# Estimates from a network trained on simulations for possibly hypothetical materials

1. YSi3Be [Pm-3m, no. 221], neutral V_{Y}, Y-rich conditions: ML-r2SCAN ΔEf 2.11 eV
2. SiO2-Y2O3-ZrO2-TiO2 glass (14.9 mol% Y2O3, 8 mol% ZrO2 and 5.7 mol% TiO2, balance SiO2): ML-r2SCAN+rVV10 (remark: a learned potential made the glass) Young's modulus of elasticity 81 GPa
3. CsHg4TaO5 [P-1]: ML-r2SCAN predicted band gap 2.03 eV
4. AlRu3Nb2 [Cmmm, no. 65], (021) surface: ML-r2SCAN γ_surf 2.53 J m-2
5. monolayer phosphorene on NiTe2: ML-r2SCAN+rVV10 work per unit area to rigidly separate the interface 0.34 J m-2
6. MoBaO4 [I41/a, no. 88]: ML-r2SCAN+U+rVV10 shear modulus 27.5 GPa
7. crystalline Ti3Ir on amorphous HfO2: ML-r2SCAN (remark: a learned potential made the glass; this method failed a lab check) effective metal work function 3.71 eV
8. RuGd3S7 [P321, no. 150]: ML-r2SCAN compression modulus 71 GPa
9. Ge4Pb6Se6S9 [I41/amd, no. 141]: ML-HSE06 predicted band gap 1.82 eV
10. full-Heusler Co2FeAl(111)/hexagonal Hf3Al3C5(0001) interface: ML-r2SCAN+rVV10 (remark: this method failed a lab check) ideal work of separation 3.85 J m-2
11. SiO2(0001) (quartz type)–Na(110) interface: ML-r2SCAN+rVV10 with HSE06 band edges ΦBn 0.83 eV
12. MgBeGe2As4 [I-4, no. 82], V_{Be}: ML-r2SCAN with HSE06 band edges (remark: further charges may be stable) transition level ε(0/-) measured from the VBM 0.24 eV